Estimates for ideal, clean interfaces

crystal  method  work of separation (WoS) [J/m^2]
Fe₂B(101) [I4/mcm] with a Nb₂GaC(0001) [P6₃/mmc] overlayer  surrogate r2SCAN+rVV10  4.7
CaAgAs(0001) [P6̄2m] with a SrCuAs(0001) [P6₃/mmc] overlayer  surrogate r2SCAN+rVV10  1.86
P-4m2 AlGaAs2(100) [zincblende (110)] on P4/nmm SrHCl(001)  surrogate r2SCAN+rVV10  0.2
CaSe(100) [Fm3̄m] with a CuBS₂(110) [I4̄2d] overlayer  surrogate r2SCAN+rVV10  0.33
Ti₃AlC(100) [Pm3̄m] with a Ti₂N(210) [P4₂/mnm] overlayer  surrogate r2SCAN+rVV10  3.89